# ML estimates for materials that may not exist

LiTiRh4Ga2 (space group I4mm) | ML-r²SCAN | G: 94 GPa
CaMgTe2 (space group R-3m), (10-14) surface | ML-r²SCAN | surface formation energy: 0.30 J/m²
rock salt-type BaO(001)/Cu(111) interface | ML-r²SCAN+rVV10 with HSE06 band edges | n-type SBH: 1.69 eV
Os(0001)–monolayer Bi2Te3 interface | ML-r²SCAN+rVV10 with HSE06 band edges (remark: this method failed a lab check) | n-type SBH: -0.68 eV